These calculated values have been blurred a little, so none is exact.

In the approximate HSE06 (Ansatz, unrelaxed, k points: 3) description of a-Ni0.50Si0.50/Si (contact sample 3, dopant: B_Si, plane 1, site 1, NN: 4 Si), the ΔΦ_Bn is 0.31 eV.
This section concerns a vacancy–Zn defect pair (Vac_{Ga}–Zn_{Ga}) in wurtzite GaN (remark: Zn_Ga–v_Ga(0) can rearrange into a lower defect; the host may rearrange around Zn_Ga–v_Ga(0); Zn_Ga–v_Ga can rearrange into a lower defect), whose binding energy for neutral pair from neutral constituents (positive = bound) in approximate HSE06 hybrid DFT is 1.70 eV.
The approximate r2SCAN meta-GGA number for the monovacancy formation energy of the Sn–vacancy pair moving on the W sublattice in W (No. 229, bcc) is 3.4 eV.
As for a vertical ZrSeS/PtTeSe heterostructure of monolayers (remark: this method failed a lab check: barrier for holes), the valence band offset ΔE_v (positive if lower in ZrSeS) with approximate r2SCAN+rVV10 with HSE06 band edges comes out at about 0.2 eV.
In approximate r2SCAN meta-GGA, the ΔE_seg per defect associated with a Σ13(320) grain boundary in Ir with S for its roomy atom is about -2.44 eV.
The entry for the rhombohedral GaGeTe(0001)/orthorhombic Ta3N5(001) interface records the approximate r2SCAN+rVV10 with HSE06 band edges conduction band offset ΔE_c (positive if lower in Ta3N5) as about -0.82 eV.
Checked the approximate HSE06 hybrid DFT metastable (−/2−) defect level above the top of the valence band for an O–O defect pair (O_{i}–O_{i}) in bixbyite Y2O3 and got about 1.6 eV.
